This document contains no calculations or measurements, only machine-learned estimates of what each named method would give. Some random noise has been added.

What does estimated r2SCAN give for the segregation energy of the NiGa/SiGe(110) interface with one W atom in an interstitial position (remark: an idealized interface)? about -2.69 eV.
The estimated r2SCAN value of the segregation energy per dopant atom for Mg at a site normally held by Ge at the Ge(111) face beneath a layer of Y5Ge3 (Mn5Si3 type) (remark: an idealized interface) is -1.59 eV.
If you need the E_bind (positive = bound) for neutral pair from neutral constituents for interstitial H next to interstitial W in diamond cubic Si (Fd-3m), estimated HSE06 gives about 1.22 eV.
Applied to a film of Ag(001) on cubic perovskite-structured SrMoO3(110) with 5.3e14 B atoms per square centimetre at the interface (remark: not checked against measurements), estimated r2SCAN gives the relaxed work of adhesion as 0.78 J/m².
Modelling a single Hf interstitial at the SiGe(110) face beneath a layer of ScGe (remark: an idealized interface) with estimated r2SCAN, one finds that the dopant segregation energy (positive if the dopant prefers the semiconductor interior to every interface site) is -1.8 eV.
The estimated r2SCAN prediction for the relaxed interfacial work of separation of Ta(110) on Al2O3(11-20) (corundum type) with S at 0.20 monolayer coverage between them (remark: not checked against measurements) is 0.89 J/m².
Next is the Zn_Si substitutional defect located at the Si(110)/TiPt3 (relaxed from COD 1539263) boundary (remark: an idealized interface), where estimated r2SCAN puts the best-site segregation energy at -2.2 eV.
The binding energy (positive if they attract) (between neutral defects) that estimated HSE06 assigns to Cl incorporated on the O sublattice neighboring Na in an interstitial position (Cl_{O}–Na_{i}) in α-SnO is about 0.7 eV.
The estimated r2SCAN bulk-to-interface transfer energy (dopant energy at the best interface site minus that in the semiconductor) for the Ta2Si/Si(001) heterointerface hosting interstitial Ag (remark: an idealized interface) is -1.69 eV.
As for the (W(i)–Se(Ge)) defect complex in zinc-blende GeSi (alloy in an ordered configuration), the binding energy E_b (energy cost of separating the pair) for neutral defects with estimated HSE06 comes out at 1.1 eV.
Question: For Be on a host lattice site at the SiGe(001) face beneath a layer of ZrNi2Ga (relaxed from COD 1522464) (remark: an idealized interface), what is the dopant segregation energy in estimated r2SCAN? Answer: about -1.25 eV.
Using estimated r2SCAN+rVV10, we find that the relaxed separation work (lower of the values for leaving the impurity on the film or on the substrate) for the Pb(111)/Hf-terminated aluminium diboride-structured HfB2(0001) stack with an amount of Cl equivalent to 0.57 ML between the layers (remark: this method has passed no lab check, and failed one on pairs that react) is about 0.73 J/m².
